ML-DFT (r2SCAN) gives an IrO2/Si (111) stack an interface energy per unit area of -5.68 J m⁻².
ML-DFT (r2SCAN) gives a Te2TaGe(110) slab (P4/mmm) a vacuum work function of 4.26 eV.
ML-DFT (r2SCAN) predicts that a GaMo3S6(103) slab (Imm2) (from the bulk band edges) has an ionisation energy of 5.22 eV.
ML-r²SCAN+rVV10 gives a Na2Ba5F12(10-14) slab (R-3m) an ionisation energy of 6.76 eV.
ML-r²SCAN+rVV10 gives LiZnAs (F-43m) a shear modulus G of 48.1 GPa.
ML-r²SCAN with hybrid band edges gives amorphous Pr0.9Ba0.1O1.45/WSe2 monolayer (remark: a learned potential made the glass; this method failed a lab check; 4f levels left out) a conduction-band edge of the insulator above that of the semiconductor of 2.84 eV.
ML-r²SCAN with HSE06's shift predicts that melt-quenched amorphous Al0.79Si0.21O1.167N0.292 (remark: a learned potential made the glass; this method failed a lab check) has an estimated band gap energy by the Tauc method of 5.20 eV.
ML-DFT (r2SCAN) gives a CeFe4Al8(103) slab (I4/mmm) a vacuum work function of 3.95 eV.
an ML model of the study of adsorption in HSE06 (starting from r²SCAN's structures) gives a cubic Ti2C(100) slab an OH adsorption energy (HSE06) of -2.28 eV.
ML-r²SCAN+rVV10 gives melt-quenched amorphous Ge51Se37S12 (remark: a learned potential made the glass) an energy of formation ΔEf of -0.12 eV per atom.
ML-DFT (r2SCAN) gives the Cu(P) alloy at 650 K an intergranular segregation free energy of -0.85 eV.
ML-r²SCAN+rVV10 gives the (101) surface of Rb5GeSb3 (Pnma) a surface energy per unit area of 0.29 J m⁻².
ML-r²SCAN+rVV10 predicts that LaH2 (111) deposited on Co2Si (001), coincidence cell 3 (remark: this method failed a lab check) has an interfacial work of separation of 2.48 J m⁻².
ML-DFT (r2SCAN) predicts that melt-quenched amorphous 46.3SiO2·20.4Sc2O3·15.6Al2O3·17.7TiO2 (remark: a learned potential made the glass) has a per-atom formation energy of -3.20 eV per atom.
ML-r²SCAN+rVV10 on a learned potential's paths predicts that vacancy-mediated Ir self-diffusion in ordered Al2.5Ga2.5Ni3Ir3 (R3m) (path: the easiest) has a migration energy ΔEm of 1.91 eV.
ML-r²SCAN+rVV10 with HSE06 band edges gives the Al (001)/SrO (001) interface an electron barrier height of 1.36 eV.
ML-DFT (r2SCAN) gives a dilute Hf solute in Ir (Fm-3m) a heat of solution ΔH_sol from the pure element of -2.50 eV.
ML-r²SCAN+rVV10 predicts that melt-quenched amorphous 74SrO·26SiO2 (remark: a learned potential made the glass) has a volumetric mass density of 4.15 g/cm3.
ML-DFT (r2SCAN) predicts that La2MgRh4Sn3 (P-4m2) has a heat of formation of -0.77 eV per atom.
ML-DFT (r2SCAN) gives Ag3SH (R3) a clamped-ion permittivity ε∞ computed with the r2SCAN functional of 8.6.
ML-r²SCAN+rVV10 predicts that InSe monolayer on a Mo (110) electrode has a work per unit area to rigidly separate the interface of 4.13 J m⁻².
ML-hybrid DFT (HSE06) gives PaPu4S10 (P4/mmm) an estimated band-gap energy of 0.00 eV.
ML-r²SCAN with HSE06 band edges predicts that a TaRu/InGaP2 (110) stack (remark: this method failed a lab check) has an electron barrier height of 0.80 eV.
ML-r²SCAN+rVV10 with HSE06 band edges gives Co2MnSn (100) on BiNbO4 (010) (remark: this method failed a lab check) an electron barrier height of 1.29 eV.